Neural-network predictions for real and hypothetical materials

With ML-r²SCAN, we obtain for Be₂HfSnAs₄ (space group I4̄) an effective mass of a hole (m*h) of 0.47 m_0. With ML-r²SCAN, we obtain for calcium carbonate (space group Pnma) an effective mass of a hole (m*h) of 2.61 m_0. With ML-HSE06, we obtain for Ba₆Ru₃O₁₄ (space group P3) an effective mass of a hole (m*h) of 22.8 m_0. With ML-r²SCAN, we obtain for IrScCl₆ (space group R3̄) an effective mass of a hole (m*h) of 3.3 m_0. Calculations on Lu3Mn5O14 (space group P4/mmm) with ML-r²SCAN+U yield an effective mass of a hole (m*h) of 2.81 m_0. Calculations on GSO (gadolinium oxyorthosilicate) with ML-r²SCAN yield an effective mass of a hole (m*h) of 5.1 m_0. Calculations on Sr₂LaCl₇ (space group P2₁/c) with ML-r²SCAN+rVV10 yield an effective mass of a hole (m*h) of 7.2 m_0. Calculations on RbCeI5 (space group C2/c) with ML-r²SCAN+rVV10 yield an effective mass of a hole (m*h) of 2.44 m_0. Calculations on Sn₂GeRuS₄ (space group Cc) with ML-r²SCAN+rVV10 yield an effective mass of a hole (m*h) of 1.06 m_0. With ML-r²SCAN, we obtain for RbSbO(OH)₄ (space group P1̄) an effective mass of a hole (m*h) of 16.8 m_0. With ML-r²SCAN+rVV10, we obtain for CuVP2S6 (space group P2/c) an effective mass of a hole (m*h) of 2.97 m_0. With ML-r²SCAN, we obtain for Li₆ICl₅ (space group C2/m) an effective mass of a hole (m*h) of 1.72 m_0. Calculations on Cd(BF₄)₂ (space group C2/c) with ML-r²SCAN yield an effective mass of a hole (m*h) of 18.6 m_0. With ML-r²SCAN+U, we obtain for Sr₃Cr₃FePt₄O₁₇ (space group P2₁/c) an effective mass of a hole (m*h) of 8.2 m_0. With ML-r²SCAN+rVV10, we obtain for C₁₄H₂₀ClN (space group P2₁) an effective mass of a hole (m*h) of 10.2 m_0. Calculations on Pb4PtO6 (space group R-3c) with ML-r²SCAN yield an effective mass of a hole (m*h) of 1.82 m_0.